According to ML-r2SCAN+rVV10, P63/mmc WS2(0001) on R-3 CaPtF6(01-12) (remark: this method failed a lab check) has a work of separation of 0.21 J/m².
According to ML-r2SCAN+rVV10, Pm-3n V3Ge(110) on P63/mmc WSe2(0001) (remark: this method failed a lab check) has a work of separation of 1.57 J/m².
At the ML-r2SCAN+rVV10 level, PrOI(001) covered by Ca$_{3}$AsN(001) (remark: this method failed a lab check) shows a work of separation of 0.31 J/m².
According to ML-r2SCAN+rVV10, CuInSe$_{2}$(110) covered by LiBr(100) (remark: this method failed a lab check) has a work of separation of 0.32 J/m².
According to ML-r2SCAN+rVV10, R-3c MgCO3(10-14) on Pm-3m SrMnO3(110) (remark: this method failed a lab check) has a work of separation of 1.12 J/m².
At the ML-r2SCAN+rVV10 level, Cu(100) covered by KAuO$_{2}$(011) (remark: this method failed a lab check) shows a work of separation of 1.47 J/m².
At the ML-r2SCAN+rVV10 level, P-3m1 CaO2H2(0001) on F-43m ZnTe(111)B (remark: this method failed a lab check) shows a work of separation of 0.55 J/m².
At the ML-r2SCAN+rVV10 level, Er$_{2}$O$_{2}$Se(0001) covered by PtCoO$_{2}$(0001) (remark: this method failed a lab check) shows a work of separation of 2.88 J/m².
According to ML-r2SCAN+rVV10, HoTe(100) covered by TiSi$_{2}$(001) (Cmcm) (remark: this method failed a lab check) has a work of separation of 1.47 J/m².
According to ML-r2SCAN+rVV10, CuInTe$_{2}$(110) covered by Nb(110) (remark: this method failed a lab check) has a work of separation of 2.19 J/m².
According to ML-r2SCAN+rVV10, P63/mmc Dy(10-11) on Fm-3m SrSe(100) (remark: this method failed a lab check) has a work of separation of 0.89 J/m².
At the ML-r2SCAN+rVV10 level, AlSb(111)B covered by cubic ZnS(110) (remark: this method failed a lab check) shows a work of separation of 0.62 J/m².
According to ML-r2SCAN+rVV10, SrF$_{2}$(110) covered by KHgF$_{3}$(110) (remark: this method failed a lab check) has a work of separation of 0.81 J/m².
At the ML-r2SCAN+rVV10 level, P4bm Ba2TiSi2O8(100) on Pbcn MgTe2O5(010) (remark: this method failed a lab check) shows a work of separation of 1.00 J/m².
At the ML-r2SCAN+rVV10 level, CaSb$_{2}$O$_{6}$(10$\bar{1}$2) covered by NiS(11$\bar{2}$0), lattice match 2 (remark: this method failed a lab check) shows a work of separation of 0.75 J/m².
According to ML-r2SCAN+rVV10, ZnCr$_{2}$O$_{4}$(100) covered by Sc$_{5}$Si$_{3}$(0001) (remark: this method failed a lab check) has a work of separation of 3.96 J/m².
At the ML-r2SCAN+rVV10 level, SnSe$_{2}$(0001) covered by Ti$_{2}$AlN(0001) (remark: this method failed a lab check) shows a work of separation of 3.85 J/m².
According to ML-r2SCAN+rVV10, CaF$_{2}$(110) covered by LaInO$_{3}$(100), lattice match 2 (remark: this method failed a lab check) has a work of separation of 1.04 J/m².
According to ML-r2SCAN+rVV10, F-43m SiGe(110) on Immm LiC(112) (remark: this method failed a lab check) has a work of separation of 1.18 J/m².
According to ML-r2SCAN+rVV10, CdSnAs$_{2}$(110) covered by MgO(100) (remark: this method failed a lab check) has a work of separation of 0.32 J/m².
At the ML-r2SCAN+rVV10 level, Mg$_{2}$Si(111) covered by ZrIr$_{3}$(100) (remark: this method failed a lab check) shows a work of separation of 3.39 J/m².
At the ML-r2SCAN+rVV10 level, Fm-3m Al(100) on P21/m ZrSe3(001) (remark: this method failed a lab check) shows a work of separation of 0.75 J/m².
At the ML-r2SCAN+rVV10 level, Au(110) covered by CuAl$_{2}$(101), lattice match 2 (remark: this method failed a lab check) shows a work of separation of 2.88 J/m².
According to ML-r2SCAN+rVV10, I-43m Li3NbO4(100) on F-43m HfPdSn(110) (remark: this method failed a lab check) has a work of separation of 1.18 J/m².